Values estimated by a neural network for known or invented materials (not first-principles results):

compound  theory  remark  electron barrier [eV]
WB on N-terminated diamond(001)  ML-r²SCAN with HSE06 band edges  this method failed a lab check  3.30
HfMo2 on GaAs(001)  ML-r²SCAN with HSE06 band edges  this method failed a lab check  0.51
diamond(110)–Ni4B3 interface  ML-r²SCAN with HSE06 band edges  this method failed a lab check  4.39
In2AsP(001)–Pt3Ga interface  ML-r²SCAN with HSE06 band edges  this method failed a lab check  0.09
H-terminated diamond(111)–Sc5Sn3 interface  ML-r²SCAN with HSE06 band edges  this method failed a lab check  4.55
GaP(100)–V2C interface  ML-r²SCAN with HSE06 band edges  this method failed a lab check  1.12
HfAl3 on InAlAs2(001)  ML-r²SCAN with HSE06 band edges  this method failed a lab check  0.40
c-BN(110)–ZrRh3 interface  ML-r²SCAN with HSE06 band edges  this method failed a lab check  2.97
β-Ga2O3(010)–MgRh interface  ML-r²SCAN with HSE06 band edges  this method failed a lab check  0.41
β-Ga2O3(-201)–LaSn3 interface  ML-r²SCAN with HSE06 band edges  this method failed a lab check  0.09
Sc3RuC4 on InGaAs2(110)  ML-r²SCAN with HSE06 band edges  this method failed a lab check  -0.24
Si(110)–NbS interface  ML-r²SCAN with HSE06 band edges  this method failed a lab check  0.22
GaN(0001)–TaRh3 interface  ML-r²SCAN with HSE06 band edges  this method failed a lab check  1.61
F-terminated diamond(111)–VRh interface  ML-r²SCAN with HSE06 band edges  this method failed a lab check  0.72
BAs(001)–Zr2Si interface  ML-r²SCAN with HSE06 band edges  this method failed a lab check  1.09
InP(100)–NbIr interface  ML-r²SCAN with HSE06 band edges  this method failed a lab check  0.32
4H-SiC(0001)–AuPb2 interface  ML-r²SCAN with HSE06 band edges  this method failed a lab check  1.44
Ge(111)–VPd2 interface  ML-r²SCAN with HSE06 band edges  this method failed a lab check  0.67
BP(001)–PtPb4 interface  ML-r²SCAN with HSE06 band edges  this method failed a lab check  1.21
Nb2AlC on InGaP2(110)  ML-r²SCAN with HSE06 band edges  this method failed a lab check  0.60
InAs(100)–Pt2Ge interface  ML-r²SCAN with HSE06 band edges  this method failed a lab check  -0.30
CdS(0001)–Au2Ga interface  ML-r²SCAN with HSE06 band edges  this method failed a lab check  0.42
Hf5Ge3 on Ge(001)  ML-r²SCAN with HSE06 band edges  this method failed a lab check  0.55
AuPb2 on InGaAs2(001)  ML-r²SCAN with HSE06 band edges  this method failed a lab check  0.09
ZnO(0001)–Sc5Si3 interface  ML-r²SCAN with HSE06 band edges  this method failed a lab check  -0.51
AlGaN2(0001)–La5Si3 interface  ML-r²SCAN with HSE06 band edges  this method failed a lab check  0.66
H-terminated diamond(100)–V3Pt interface  ML-r²SCAN with HSE06 band edges  this method failed a lab check  4.62
Nb2Se on 6H-SiC(000-1)  ML-r²SCAN with HSE06 band edges  this method failed a lab check  1.29
GaN(0001)–WP2 interface  ML-r²SCAN with HSE06 band edges  this method failed a lab check  0.83
NiGe on α-Ga2O3(0001)  ML-r²SCAN with HSE06 band edges  this method failed a lab check  1.29
InP(100)–Sc2Pt interface  ML-r²SCAN with HSE06 band edges  this method failed a lab check  0.15
4H-SiC(0001)–TiSb2 interface  ML-r²SCAN with HSE06 band edges  this method failed a lab check  1.13